Surrogate-model predictions (not simulated directly):

1. NbPd6Au in #123: ML-r2SCAN predicted band gap 0.00 eV
2. hexagonal Ti2GaC (0001)/monoclinic SrAl4O7 (001): ML-r²SCAN+rVV10 (remark: this method failed a lab check) interface separation energy 2.55 J/m2
3. Cr3Ga–ZnTe (001) interface: ML-r²SCAN with HSE06 band edges (remark: this method failed a lab check) electron injection barrier 1.37 eV
4. Na2CoGeO4 (010) in #31, from the bulk band edges: ML-r²SCAN+U valence band maximum below the vacuum level 4.33 eV
5. Ti2WO7 in #122, O on the W site: ML-DD-RSH-CAM (remark: further charges may be stable) transition level ε(1+/0) measured from the VBM 1.75 eV
6. amorphous B2O3-SiO2-WO3 (molar ratio 52.7:36.6:10.7): ML-r2SCAN (remark: a learned potential made the glass) static relative permittivity 3.97
7. cubic FeS2 (100) deposited on rhombohedral Ga2O3 (01-12): ML-r²SCAN+rVV10 with HSE06 band edges VBM of the film relative to the substrate 1.79 eV
8. a-Mg0.9Ba0.1O in contact with GaN: ML-r²SCAN with hybrid band edges (remark: a learned potential made the glass; this method failed a lab check) ΔEc (insulator relative to the semiconductor) 1.12 eV
9. Sc6CoIr2Ru3 in #225: ML-PBEsol bulk modulus 162 GPa
10. Y4Zr3Cr4Ag3S19 in #60, interstitial H: an ML model of the study of a defect (r²SCAN+rVV10, against HSE06's band edges) (remark: further charges may be stable) formation energy of the defect with the Fermi level at mid-gap, under growth conditions that favour it 1.19 eV
11. Y2Ce (10-10) in #191: ML-r²SCAN+rVV10 E_surf 1.21 J/m2
12. Sr2MnPt3Si4 in P-4m2: ML-r2SCAN ΔHf -0.86 eV per atom
13. Au (001)/ThO2 (111): ML-r²SCAN+rVV10 with HSE06 band edges electron injection barrier 3.19 eV
14. amorphous Ta2O5-La2O3-SiO2 (molar ratio 37.7:26.2:36.1): ML-r2SCAN (remark: a learned potential made the glass) static relative permittivity 16.2
15. Ta4ZrN4 (103) in #2: ML-r2SCAN WF 3.04 eV
16. Rb3HfF7 in P4/mbm: ML-r2SCAN static relative permittivity 7.9
17. ML antimonene contacted by Pb (111): ML-r²SCAN+rVV10 unrelaxed W_sep 0.42 J/m2
18. Fm-3m Rh(100) on Fm-3m CaS(100), fit 2: ML-r²SCAN+rVV10 with HSE06 band edges (remark: this method failed a lab check) electron injection barrier 0.90 eV
19. KLi6BiO6 (01-12) in #166, from the bulk band edges: ML-HSE06 valence band maximum below the vacuum level 5.51 eV
20. NbB–ZnSe (110) interface: ML-r²SCAN with HSE06 band edges (remark: this method failed a lab check) electron injection barrier 0.78 eV
21. CsZnPO4 in #33: ML-PBEsol+U electronic contribution to the dielectric constant 2.71
22. VMn in P4/nmm, (211) surface: ML-r2SCAN E_surf 2.36 J/m2
23. Cd2ZnO3 in #44, F substitutional on O: ML-HSE06 (remark: further charges may be stable) transition level ε(1+/0) measured from the VBM 1.23 eV
24. Nd2W3S3O9 in #12: ML-HSE06 electronic contribution to the dielectric constant 4.33
25. Bi5P3S3 in #25, O substitutional on Bi: ML-DD-RSH-CAM (remark: further charges may be stable) transition level ε(1+/0) measured from the VBM 0.38 eV
26. Rb2SnTeS2 in C2/m: ML-r²SCAN+rVV10 hole mass 1.41 m_0
27. Na2LiMoNb2O6 in R3m, (11-20) surface: ML-r2SCAN E_surf 1.70 J/m2
28. In0.25Ga0.75As0.1875Sb0.8125/Al0.3125Ga0.6875Sb on GaAs0.25Sb0.75(001): ML-HSE06 + spin-orbit coupling (remark: this method failed a lab check) CBM of the second layer relative to the first layer 0.52 eV
29. La3O2F5 in #1: ML-r2SCAN (remark: without LO-TO splitting) top zone-centre optical mode 507 1/cm
30. YMoN3 in #7, N self-interstitial: ML-r²SCAN with HSE06 band edges (remark: further charges may be stable) transition level ε(1+/0) measured from the VBM 1.38 eV
31. Yb3Ge5–AlGaN2 (000-1) interface: ML-r2SCAN interfacial energy γ 1.60 J/m2
32. TeO2 in #19, interstitial Li: ML-r²SCAN with HSE06 band edges (remark: further charges may be stable) transition level ε(1+/0) measured from the VBM 3.40 eV